Learned estimates of DFT results for known or invented materials (not calculations)

compound	symmetry	system	functional	remark	result
AlMnO₃	P1̄	-	ML-r²SCAN+U and HSE06	-	static dielectric constant κ 12.0
amorphous Sb33B25Ge8Se34	-	-	ML-r2SCAN	a learned potential made the glass	static relative permittivity ε_r 19.9
Mo₂B/BeTe(001)	-	-	ML-r2SCAN	-	areal energy density of the interface 1.89 J/m^2
Al₉Fe₂PtSi₁₂	P2₁/m	-	ML-r2SCAN	-	average linear thermal expansion coefficient at 300 K 8.6 ppm/°C
Na2LiAlF6	R-3m	(10-14) surface, from the bulk band edges	ML-HSE06	-	ionization energy 10.33 eV
ferroelectric orthorhombic HfO₂(210) contacted by Ho(101̄0)	-	-	ML-r²SCAN+rVV10 with HSE06 band edges	this method failed a lab check; 4f levels left out	n-type Schottky barrier 1.23 eV
Pd(111)/TaN-terminated Ta₂N(1̄21̄1)	-	-	ML-r²SCAN+rVV10	this method failed a lab check	W_sep 4.59 J/m^2
Ti2AlCrO8	I-4	-	ML-r²SCAN+U	-	E_form -2.79 eV atom⁻¹